Estimates from a network trained on simulations

Au2In2Sn(0001) surface [P63/mmc, #194]
functional: ML-DFT-r2SCAN
tensile surface stress τ averaged over in-plane directions: 0.25 N/m